A machine-learned model estimated all of the following values to approximate the stated functional; they are not calculations or measurements. Some random noise has been added.

Result for the Be2SeV cluster in Ge (remark: all defects neutral), ML-hybrid DFT (HSE06) level, total cluster binding energy: 3.52 eV.
With the ML-DFT (r2SCAN) functional, the minimum segregation energy (interface minus semiconductor interior, at the most favourable site) for Cr at an interstitial site located at the SiGe(110)/V boundary (remark: an idealized interface) works out to about -2.36 eV.
Method: ML-r2SCAN+rVV10; property: relaxed work of separation (cost per unit area of detaching the film, with the impurity on the more favourable face); structure: a layer of TiN(001) on a substrate of Mo5Si3(101) with 1.3e15 B atoms per square centimetre sandwiched between them (remark: this method has passed no lab check, and failed one on pairs that react); value: about 1.9 J m-2.
The ML-hybrid DFT (HSE06) prediction for the binding energy (positive if they attract) (between neutral defects) of C on Te's site next to interstitial Ru in ZnTe (F-43m) is about 3.0 eV.
The pair binding energy (neutral defects, positive if bound) for the H–Se complex (H_i–Se_Si) in zinc-blende Si0.5Ge0.5 (an ordered alloy), according to ML-hybrid DFT (HSE06), is about 1.19 eV.
The short answer is that the ML-hybrid DFT (HSE06) interstitial trapping energy (energy before capture minus energy after, neutral charge states throughout) for the complex formed when one Pt atom in an interstitial position joins a dopant-vacancy complex of composition S4V in Si is 1.4 eV.
ML-hybrid DFT (HSE06) association energy (positive = bound) for neutral defects for B on Si's site next to Cr on Ge's site in zinc-blende SiGe (F-43m, an ordered alloy): 0.3 eV.
Next is Ta on Si's site next to Zn on Si's site in diamond cubic Si (Fd-3m), where ML-hybrid DFT (HSE06) puts the binding energy (positive if they attract) (between neutral defects) at about 1.7 eV.
Estimated E_bind for neutral defects (energy cost of separating the pair) for As substituting for Se adjacent to a W self-interstitial in 2H-WSe₂ (ML-hybrid DFT (HSE06)): about 1.5 eV.
Property: binding energy Eb (neutral defects, > 0 is attractive); system: Bi_{Si}-Pt_{i} in zincblende Si0.5Ge0.5 (F-43m, #216, an ordered alloy); ML-hybrid DFT (HSE06) value: about 0.67 eV.
Note on one S atom in place of a host Ge atom at the Ge(001) face beneath a layer of Y3Si5 (remark: an idealized interface): dopant segregation energy (best interface site relative to the semiconductor interior, negative if the interface is preferred) with ML-DFT (r2SCAN) is about -4.58 eV.
System: Au_{i}-Au_{i} in zircon-type HfSiO4; functional: ML-hybrid DFT (HSE06); pair binding energy for neutral pair from neutral constituents (energy cost of separating the pair): 0.6 eV.
Modelling interstitial Au next to interstitial H in ZrSiO4 (I41/amd) with ML-hybrid DFT (HSE06), one finds that the pairing energy (neutral pair from neutral constituents, energy cost of separating the pair) is 3.1 eV.
When the complex formed by vanadium replacing Si and an interstitial Ni atom in zincblende SiGe (F-43m, #216, ordered alloy structure) is treated with ML-hybrid DFT (HSE06), the binding energy E_b (neutral defects, energy released on pairing) is 1.24 eV.
For $\mathrm{Y_{Zr}}$-$\mathrm{Fe_{i}}$ in baddeleyite (ZrO$_{2}$), the binding energy (positive if they attract) (between neutral defects) at the ML-hybrid DFT (HSE06) level of theory is about 5.0 eV.
If you need the pair binding energy for neutral defects (positive means attraction) for an aluminum–hafnium defect pair (Al_i–Hf_i) in cubic zinc selenide, ML-hybrid DFT (HSE06) gives 1.51 eV.
